Compound; Symmetry; System; Theory; Surface energy [J/m2]
Mo5B3; I4/mcm, #140; (103)-oriented surface; ML-r2SCAN; 3.27